formula, symmetry, case, theory, remark, result
BaBi3Pd5(170), "Cmcm, #63", -, an ML model of the study of adsorption in HSE06 (starting from r2SCAN+rVV10's structures), -, HSE06-calculated sulfur adsorption energy ΔE_S -1.15 eV
GaMg2Ni5, "Pbam, #55", "gallium–magnesium anti-site defect pair, charge: 0", ML-r2SCAN, -, energy cost of swapping two nearby atoms 0.44 eV
Ba3O9Te2, "P63/mmc, #194", Pt_O, "an ML model of the study of a defect (r2SCAN, against HSE06's band edges)", further charges may be stable, "energy of formation of the defect with the Fermi energy at the gap centre, in the growth limit that favours it 4.45 eV"
a-SiO2/a-HfO2 heterostructure with a ternary oxide interlayer of 75 cation% Ac and 25 cation% Gd, -, -, ML-r2SCAN, a learned potential made the glass; this method failed a lab check; the HfO2 is largely crystalline, Vt shift -0.579 V
Cu4FePt4, "I4/mmm, #139", -, ML-r2SCAN, -, estimated band gap 0.00 eV
interface between Os(0001) and Sr-terminated orthorhombic perovskite-structured SrSnO3(010), -, -, ML-r2SCAN+rVV10, this method failed a lab check, work of separation W_sep 0.91 J/m^2
In2ORh4, "P21/m, #11", -, ML-r2SCAN, -, shear elastic modulus 52 GPa
K7Nb8O24, R3m, (11-26) surface, ML-r2SCAN, -, surface energy per unit area 0.82 J/m^2
GdGeZr(112), "I4/mmm, #139", -, ML-r2SCAN, -, surface energy per unit area 1.34 J/m^2
AgPF2O2 (2L), -, -, ML-r2SCAN+rVV10, this method failed a lab check, ideal work of separation 0.245 J/m^2
B11PSi2, "Cm, #8", -, ML-r2SCAN+rVV10, -, formation energy from the elements -0.16 eV per atom
Na2Ti2NbN5, Cm, -, ML-r2SCAN, -, formation energy from the elements -1.28 eV per atom
Li4O13Se2V2, "P21, #4", -, ML-r2SCAN+rVV10, -, estimated band gap 3.38 eV
CoNb8O48Sb7Ti8, "P1, #1", -, ML-r2SCAN, -, estimated band gap 1.39 eV
AuSn on top of BeTe(110), -, -, ML-r2SCAN with HSE06 band edges, this method failed a lab check, electron Schottky barrier 1.79 eV
Al6MgO16Sc4(10-1), "Cm, #8", -, ML-r2SCAN, -, surface energy per unit area 1.38 J/m^2
HfSn7Ge8Se24, Cm, -, ML-r2SCAN+rVV10, -, plasma frequency 1.24 eV
Al32P8Se60 glass, -, -, ML-r2SCAN, a learned potential made the glass, static dielectric constant ε0 9.2
O18PtTiV6, "Cm, #8", -, ML-r2SCAN, -, formation energy from the elements -2.39 eV per atom
OTiZr2, "Pnna, #52", -, ML-r2SCAN, -, ρ(300 K) 60 uOhm cm
FeO6Pt2Sb, "Cmmm, #65", -, ML-r2SCAN+U, without LO-TO splitting, highest phonon wavenumber at q = 0 (without LO–TO splitting) 730 cm⁻¹
AgAu2PSe4, "P1, #1", temp. 300 K, ML-r2SCAN, -, isotope-pure lattice thermal conductivity (LTC) 0.51 W m-1 K-1
C3Mo2Ta, "Immm, #71", -, "ML-r2SCAN, quasi-harmonic to first order", -, mean linear thermal expansion coefficient at 300 K from r2SCAN 6.1 ×10⁻⁶ K⁻¹
amorphous Ta62Ti28W10 oxide, -, -, ML-r2SCAN+rVV10, a learned potential made the glass, material density 6.53 g/cm^3